Q: What does ML-HSE06 give for beta-HfB2O5?
A: The electronic contribution to the dielectric constant is 3.6.

Q: What does ML-r²SCAN give for Cs3K3Sr10H2 (R-3m)?
A: The E_form is 0.0 eV/atom.

Task: estimate the ML-r²SCAN result for K2BaZrMo2O9(10-10) (P3m1).
Answer: surface energy 1.1 J/m²

Q: What does ML-r²SCAN give for a-Zn0.47Si0.41B0.12O1.47 (remark: a learned potential made the glass)?
A: The low-frequency dielectric constant is 7.3.

Q: What does ML-r²SCAN give for a TiRe/GaSb (001) Schottky junction?
A: The interface energy E_int is 0.5 J/m².

Q: What does ML-r²SCAN+rVV10 give for a-Zn0.69In0.23Sn0.08O1.195 (remark: a learned potential made the glass)?
A: The formation energy per atom is -1.6 eV/atom.

Q: What does ML-r²SCAN with HSE06 band edges give for Ge vacancy in FrGe2N3 (Cmc21) (in the growth that favours it most) (remark: further charges may be stable)?
A: The midgap formation energy is 5.7 eV.

Q: What does ML-r²SCAN give for Ga10O14S (C2/m)?
A: The elastic shear modulus is 67 GPa.